Surrogate-model predictions

Formula, System, Functional, Remark, Result
silicon, interstitial Co next to interstitial Na, estimated HSE06, shallow levels aren't counted, CBM-referenced depth of ε(+1/0) 0.12 eV
monoclinic HfO2, Ni at a site normally held by Hf in the first coordination shell of an interstitial N atom, estimated HSE06, shallow levels aren't counted, +1/0 level below the conduction band minimum 3.9 eV